Machine-learning estimates, not calculations

Calculations on a nearest-neighbor pair of interstitial H and interstitial C in zinc-blende GaAs [F-43m] with surrogate HSE06 yield a binding energy (positive if they attract) (between neutral defects) of 2.15 eV.
With estimated HSE06, we obtain for Hf in place of one Ga atom next to a F_i interstitial in wurtzite GaN (remark: shallow levels aren't counted) a +2/+1 thermodynamic level (from VBM) of 0.21 eV.
With estimated HSE06, we obtain for a complex of substitutional K on the C sublattice and Sb at a Si site in 4H-SiC an energy lowering upon pairing, K_C(-2) + Sb_Si(+1) → K_C–Sb_Si(-1) of 1.53 eV.
With surrogate HSE06, we obtain for a nearest-neighbor pair of an extra, interstitial oxygen atom and a lutetium atom occupying a hafnium site in HfO2 [Pca21] (remark: shallow levels aren't counted) a location of ε(+2/+1) above the valence band edge of 0.52 eV.